Compound	Space group	Theory	Bulk modulus [GPa]
YCo2Al5	Immm	ML-r²SCAN	104